Estimated by a model fitted to DFT

* rhombohedral LaAlO3 in R-3c, Na_Al–N_O complex: ML-hybrid DFT (HSE06) (remark: shallow levels aren't counted) (−2/−3) level relative to the valence band maximum 2.76 eV
* m-HfO2, Se_O–F_O complex: ML-estimated hybrid DFT (HSE06) (remark: shallow levels aren't counted) (+7/+5) level relative to the valence band maximum 0.54 eV
* 2H-MoS2, Cu_i–O_S complex: ML-estimated hybrid DFT (HSE06) (remark: shallow levels aren't counted) (0/−1) level relative to the valence band maximum 1.38 eV
* Si, V_Si–Ag_Si complex: ML-hybrid DFT (HSE06) (remark: shallow levels aren't counted) (0/−1) level relative to the valence band maximum 0.41 eV
* monoclinic ZrO2 in P21/c, N_i–Ge_Zr complex: estimated hybrid DFT (HSE06) (remark: shallow levels aren't counted) (−1/−2) level relative to the valence band maximum 3.62 eV
* cubic Sc2O3 in Ia-3, F_i–Hf_Sc complex: ML-predicted hybrid DFT (HSE06) (remark: shallow levels aren't counted) (+1/0) level relative to the valence band maximum 0.89 eV
* α-Al2O3 in R-3c, Ge on Al's site next to Nb on Al's site: estimated hybrid DFT (HSE06) (remark: shallow levels aren't counted) (0/−1) level relative to the valence band maximum 5.64 eV
* HfSiO4 in I41/amd, In on Si's site next to Mg on Si's site: ML-hybrid DFT (HSE06) (remark: shallow levels aren't counted) (+1/0) level relative to the valence band maximum 0.53 eV